Estimated by a model fitted to DFT

Nb5Si3(100)/TaN(10-10) [P-62m] interface by estimated r2SCAN+rVV10 -> work of interfacial separation 4.17 J m⁻²
ScSb(100)/Ba2ZnO3(001) interface by estimated r2SCAN+rVV10 (remark: this method failed a lab check: work of separation) -> work of interfacial separation 1.11 J m⁻²
P4/mmm CoPt(001) on I-4 ZnGa2Se4(100) by estimated r2SCAN+rVV10 (remark: this method failed a lab check: work of separation) -> work of interfacial separation 1.89 J m⁻²
Pm-3m BaMoO3(110) on P21/m TaSe3(001) by estimated r2SCAN+rVV10 -> work of interfacial separation 0.81 J m⁻²
P-62m Pd2Ge(11-21) on Pm-3m ZrRh3(111) by estimated r2SCAN+rVV10 -> work of interfacial separation 3.73 J m⁻²
Fd-3m C(100) on Fm-3m Cs2PtCl6(100) by estimated r2SCAN+rVV10 -> work of interfacial separation 0.21 J m⁻²
Cu3Au(111)/TiB2(0001) interface by estimated r2SCAN+rVV10 -> work of interfacial separation 4.33 J m⁻²
ZrTe(10-10)/Cu3Au(110) interface by estimated r2SCAN+rVV10 -> work of interfacial separation 1.23 J m⁻²
Zr5Al3C(10-10)/WSi2(001) interface by estimated r2SCAN+rVV10 -> work of interfacial separation 3.52 J m⁻²
Nb2O5(001)/MgV2O6(10-1) interface by estimated r2SCAN+rVV10 -> work of interfacial separation 0.7 J m⁻²
R-3m Bi(01-12) on P63/mcm Nb5N6(10-10) by estimated r2SCAN+rVV10 -> work of interfacial separation 1.99 J m⁻²
R-3c LaAlO3(0001) on Pnma GdAlO3(110) by estimated r2SCAN+rVV10 -> work of interfacial separation 4.42 J m⁻²